{"formula": "BaBi2Pd11Zn3", "sg": "P6/mmm, no. 191", "xc": "ML-r2SCAN meta-GGA", "electrical resistivity at 300 K [uOhm cm]": 25.8}
{"formula": "HgIrRh2S4Se", "sg": "C2/m, no. 12", "xc": "ML-r2SCAN meta-GGA", "electrical resistivity at 300 K [uOhm cm]": 101}
{"formula": "BiCaPb", "sg": "P-62m, no. 189", "xc": "ML-PBEsol with spin–orbit coupling", "electrical resistivity at 300 K [uOhm cm]": 84}
{"formula": "Au7Cu35FeMn5", "sg": "P6/mmm, no. 191", "xc": "ML-r2SCAN meta-GGA", "electrical resistivity at 300 K [uOhm cm]": 11.5}
{"formula": "Nb3Al3C", "sg": "Fd-3m", "xc": "ML-r2SCAN meta-GGA", "electrical resistivity at 300 K [uOhm cm]": 82}
{"formula": "AgLi2Sn2", "sg": "I4_1/amd, no. 141", "xc": "ML-r2SCAN meta-GGA", "electrical resistivity at 300 K [uOhm cm]": 15.5}
{"formula": "Mg5Si", "sg": "P4/nmm, no. 129", "xc": "ML-r2SCAN meta-GGA", "electrical resistivity at 300 K [uOhm cm]": 9.7}
{"formula": "Sc2Ba3Al5", "sg": "Cmc21", "xc": "ML-r2SCAN meta-GGA", "electrical resistivity at 300 K [uOhm cm]": 137}
{"formula": "Ga2Zn", "sg": "I4/mmm, no. 139", "xc": "ML-r2SCAN meta-GGA", "electrical resistivity at 300 K [uOhm cm]": 7.7}
{"formula": "Au2Ga2Sb", "sg": "P2/c, no. 13", "xc": "ML-r2SCAN meta-GGA", "electrical resistivity at 300 K [uOhm cm]": 26.6}
{"formula": "Lu4Mn2Nd5STe3", "sg": "C2/m, no. 12", "xc": "ML-r2SCAN meta-GGA", "electrical resistivity at 300 K [uOhm cm]": 139}
{"formula": "MgAg2In", "sg": "Fm-3m", "xc": "ML-r2SCAN meta-GGA", "electrical resistivity at 300 K [uOhm cm]": 6.1}